* non-crystalline Si–B–Hf–O (19.1 at.% Si, 12.8 at.% B, 3.5 at.% Hf and 64.5 at.% O): ML-r2SCAN+rVV10 (remark: a learned potential made the glass) mass per unit volume 2.7 g/cm^3
* monoclinic YSb₁₅I₄₈ (110) (Cm): ML-r2SCAN+rVV10 E_surf 0.2 J/m^2
* orthorhombic WMnFeB₄ (011) (Imm2): ML-r²SCAN O adsorption energy (r2SCAN) -1.1 eV
* amorphous SiO2/HfO2 with an oxide layer of Sr: ML-r²SCAN (remark: a learned potential made the glass; this method failed a lab check; the HfO2 is largely crystalline) change in threshold voltage -1.15 V